{"formula": "Im-3m Cr(100) on F-43m ZnS(110)", "xc": "ML-r²SCAN+rVV10 with HSE06 band edges", "remark": "this method failed a lab check", "Schottky barrier height for electrons [eV]": 1.12}
{"formula": "Pd16S7 (110) [I-43m]/CdSe (110) [F-43m]", "xc": "ML-r²SCAN+rVV10 with HSE06 band edges", "remark": "this method failed a lab check", "Schottky barrier height for electrons [eV]": 0.14}
{"formula": "YSb (100) [Fm-3m]/CdF2 (110) [Fm-3m], fit 2", "xc": "ML-r²SCAN+rVV10 with HSE06 band edges", "remark": "this method failed a lab check", "Schottky barrier height for electrons [eV]": 0.08}
{"formula": "NbB (010) [Cmcm]/CuInO2 (11-20) [R-3m]", "xc": "ML-r²SCAN+rVV10 with HSE06 band edges", "remark": "this method failed a lab check", "Schottky barrier height for electrons [eV]": 0.16}
{"formula": "Sb2Te (0001) [P-3m1]/BeO2H2 (001) [P2_12_12_1], fit 3", "xc": "ML-r²SCAN+rVV10 with HSE06 band edges", "remark": "this method failed a lab check", "Schottky barrier height for electrons [eV]": 2.97}
{"formula": "ZrN (100) [Fm-3m]/SrTiO3 (110) [Pm-3m]", "xc": "ML-r²SCAN+rVV10 with HSE06 band edges", "remark": "this method failed a lab check", "Schottky barrier height for electrons [eV]": 0.11}
{"formula": "P6/mmm TaB2(0001) on Fm-3m CaF2(111)", "xc": "ML-r²SCAN+rVV10 with HSE06 band edges", "remark": "this method failed a lab check", "Schottky barrier height for electrons [eV]": 2.83}
{"formula": "Ni3S2 (01-12) [R32]/LuNbO4 (110) [C2/c]", "xc": "ML-r²SCAN+rVV10 with HSE06 band edges", "remark": "this method failed a lab check", "Schottky barrier height for electrons [eV]": 2.20}
{"formula": "Pbcn Mo2C(101) on C2/m MgV2O6(10-1)", "xc": "ML-r²SCAN+rVV10 with HSE06 band edges", "remark": "this method failed a lab check", "Schottky barrier height for electrons [eV]": 0.55}
{"formula": "Ti2GaN (0001) [P6_3/mmc]/BaAu2O4 (110) [I4_1/a]", "xc": "ML-r²SCAN+rVV10 with HSE06 band edges", "remark": "this method failed a lab check", "Schottky barrier height for electrons [eV]": 1.22}
{"formula": "Ta2Te3 (20-1) [C2/m]/As2O5 (100) [P2_12_12_1]", "xc": "ML-r²SCAN+rVV10 with HSE06 band edges", "remark": "this method failed a lab check", "Schottky barrier height for electrons [eV]": 0.20}
{"formula": "Pnma Ni3B(001) on Fm-3m SrS(100)", "xc": "ML-r²SCAN+rVV10 with HSE06 band edges", "remark": "this method failed a lab check", "Schottky barrier height for electrons [eV]": 0.91}
{"formula": "Fe2B (101) [I4/mcm]/GdInO3 (10-10) [P6_3cm]", "xc": "ML-r²SCAN+rVV10 with HSE06 band edges", "remark": "this method failed a lab check; 4f levels left out", "Schottky barrier height for electrons [eV]": 0.51}
{"formula": "Sn (100) [I4_1/amd]/Li3Sb (111) [Fm-3m]", "xc": "ML-r²SCAN+rVV10 with HSE06 band edges", "remark": "this method failed a lab check", "Schottky barrier height for electrons [eV]": 0.96}
{"formula": "NiAl (110) [Pm-3m]/AgCl (100) [Fm-3m]", "xc": "ML-r²SCAN+rVV10 with HSE06 band edges", "remark": "this method failed a lab check", "Schottky barrier height for electrons [eV]": 0.99}
{"formula": "P63/mcm Zr5Ge3(10-10) on P3121 Te(10-10)", "xc": "ML-r²SCAN+rVV10 with HSE06 band edges", "remark": "this method failed a lab check", "Schottky barrier height for electrons [eV]": 0.40}
{"formula": "NbTe2 (10-1) [C2/m]/LaLuO3 (001) [Pnma]", "xc": "ML-r²SCAN+rVV10 with HSE06 band edges", "remark": "this method failed a lab check", "Schottky barrier height for electrons [eV]": 4.16}
{"formula": "Cr3Si (100) [Pm-3n]/Li3Sb (111) [Fm-3m]", "xc": "ML-r²SCAN+rVV10 with HSE06 band edges", "remark": "this method failed a lab check", "Schottky barrier height for electrons [eV]": 0.51}
{"formula": "NiB (010) [Cmcm]/Bi2Se3 (0001) [R-3m]", "xc": "ML-r²SCAN+rVV10 with HSE06 band edges", "remark": "this method failed a lab check", "Schottky barrier height for electrons [eV]": -0.80}
{"formula": "Zr2InN (0001) [P6_3/mmc]/MoSe2 (0001) [P6_3/mmc]", "xc": "ML-r²SCAN+rVV10 with HSE06 band edges", "remark": "this method failed a lab check", "Schottky barrier height for electrons [eV]": 0.57}
{"formula": "Pt (111) [Fm-3m]/AlInAs2 (100) [P-4m2] [zincblende (110)]", "xc": "ML-r²SCAN+rVV10 with HSE06 band edges", "remark": "this method failed a lab check", "Schottky barrier height for electrons [eV]": 0.49}
{"formula": "ScS (100) [Fm-3m]/CuAlS2 (110) [I-42d]", "xc": "ML-r²SCAN+rVV10 with HSE06 band edges", "remark": "this method failed a lab check", "Schottky barrier height for electrons [eV]": 1.32}
{"formula": "Ag (110) [Fm-3m]/CuAlO2 (01-12) [R-3m]", "xc": "ML-r²SCAN+rVV10 with HSE06 band edges", "remark": "this method failed a lab check", "Schottky barrier height for electrons [eV]": 1.33}
{"formula": "Bi (01-12) [R-3m]/Cu2CdSiTe4 (001) [I-42m]", "xc": "ML-r²SCAN+rVV10 with HSE06 band edges", "remark": "this method failed a lab check", "Schottky barrier height for electrons [eV]": 0.59}